Machine-learning estimates, not calculations

surrogate r²SCAN+rVV10 predicts that trigonal Ni₂In₃(0001) deposited on cubic ZnS(111)A (remark: this method failed a lab check: work of separation) has a work of separation W_sep of 1.29 J m⁻².
surrogate r²SCAN+rVV10 gives C15 YPt₂(110) deposited on cubic SiGe(110) (remark: this method failed a lab check: work of separation) a work of separation W_sep of 2.69 J m⁻².
surrogate r²SCAN+rVV10 gives Fm-3m Al(110) on Pbam Y4C5(100) a work of separation W_sep of 1.66 J m⁻².
surrogate r²SCAN+rVV10 predicts that Td-TaIrTe₄(001) deposited on cubic FeRh(110) has a work of separation W_sep of 1.28 J m⁻².
surrogate r²SCAN+rVV10 gives fcc Cu(111) deposited on bcc Cs(110) a work of separation W_sep of 0.99 J m⁻².
surrogate r²SCAN+rVV10 predicts that orthorhombic Sr₂Si(100) deposited on monoclinic Al₂Ge₂O₇(11-1) has a work of separation W_sep of 1.53 J m⁻².
surrogate r²SCAN+rVV10 predicts that orthorhombic Ca₂SnO₄(010) deposited on cubic NaCl(110) has a work of separation W_sep of 0.74 J m⁻².
surrogate r²SCAN+rVV10 gives Cmcm CrB(111) on Pna21 ZnGeN2(100) (remark: this method failed a lab check: work of separation) a work of separation W_sep of 2.54 J m⁻².
surrogate r²SCAN+rVV10 gives Pmmn RuB2(110) on Fd-3m NdPt2(110) a work of separation W_sep of 3.56 J m⁻².
surrogate r²SCAN+rVV10 predicts that cubic K₂Se(111) deposited on hexagonal GaN(10-10) has a work of separation W_sep of 0.69 J m⁻².
surrogate r²SCAN+rVV10 gives hexagonal TaSi₂(10-10) deposited on body-centered tetragonal In(001) a work of separation W_sep of 2.03 J m⁻².
surrogate r²SCAN+rVV10 predicts that tetragonal WSi₂(101) deposited on delafossite PtCoO₂(01-12) has a work of separation W_sep of 2.6 J m⁻².
surrogate r²SCAN+rVV10 gives orthorhombic NiSi(011) deposited on monoclinic MgV₂O₆(001) (remark: this method failed a lab check: work of separation) a work of separation W_sep of 1.09 J m⁻².
surrogate r²SCAN+rVV10 predicts that D03 Fe₃Al(100) deposited on orthorhombic PdS₂(001) (remark: this method failed a lab check: work of separation) has a work of separation W_sep of 2.92 J m⁻².
surrogate r²SCAN+rVV10 predicts that Pm-3m Ti3AlN(110) on Fm-3m SrSe(100) (remark: this method failed a lab check: work of separation) has a work of separation W_sep of 1.15 J m⁻².
surrogate r²SCAN+rVV10 predicts that cubic YB₆(111) deposited on tetragonal Sn(101) has a work of separation W_sep of 0.99 J m⁻².
surrogate r²SCAN+rVV10 gives I4/mmm Th2N2Te(103) on Fm-3m Cs2GeF6(110) a work of separation W_sep of 0.61 J m⁻².
surrogate r²SCAN+rVV10 predicts that P63/mmc Ru(10-10) on Fm-3m HfN(100) has a work of separation W_sep of 3.87 J m⁻².
surrogate r²SCAN+rVV10 predicts that the Ce(001)–fluorite-structured NiSi₂(110) interface (remark: this method has passed no lab check, and failed one on pairs that react) has a work of separation W_sep of 3.32 J m⁻².
surrogate r²SCAN+rVV10 predicts that orthorhombic Sr₃P₄(100) deposited on cubic CaSe(100) has a work of separation W_sep of 0.83 J m⁻².
surrogate r²SCAN+rVV10 predicts that Ccce AuSn4(010) on P63/mmc Mo2GaC(0001) has a work of separation W_sep of 3.22 J m⁻².
surrogate r²SCAN+rVV10 gives P63/mmc Ti3SiC2(10-12) on Pm-3m TiRe(100) a work of separation W_sep of 5.39 J m⁻².
surrogate r²SCAN+rVV10 gives CsCl-type NdCd(111) deposited on WC-type MoP(10-10) a work of separation W_sep of 2.43 J m⁻².
surrogate r²SCAN+rVV10 predicts that hexagonal BeO(0001)A deposited on hexagonal GaN(10-10) has a work of separation W_sep of 1.65 J m⁻².
surrogate r²SCAN+rVV10 gives fcc Cu(100) deposited on cubic ScAuSn(100) (remark: this method failed a lab check: work of separation) a work of separation W_sep of 2.27 J m⁻².
surrogate r²SCAN+rVV10 gives Fm-3m Ba2MgWO6(111) on Fd-3m Ge(110) a work of separation W_sep of 0.92 J m⁻².
surrogate r²SCAN+rVV10 gives fcc Al(110) deposited on cubic SrHg(110) a work of separation W_sep of 1.74 J m⁻².
surrogate r²SCAN+rVV10 gives cubic BaO(100) deposited on cubic MgS(100) a work of separation W_sep of 0.4 J m⁻².
surrogate r²SCAN+rVV10 gives I-42m V3S(110) on Im-3m Ta(110) a work of separation W_sep of 4.08 J m⁻².
surrogate r²SCAN+rVV10 gives AlB2-type YbSi₂(11-20) deposited on cubic InP(111)A (remark: this method failed a lab check: work of separation) a work of separation W_sep of 1.5 J m⁻².
surrogate r²SCAN+rVV10 gives Fm-3m Cu(100) on P63/mmc V2AlC(0001) a work of separation W_sep of 4.45 J m⁻².
surrogate r²SCAN+rVV10 gives δ-Ni₂Si(100) deposited on tetragonal SrO₂(001) (remark: this method failed a lab check: work of separation) a work of separation W_sep of 2.68 J m⁻².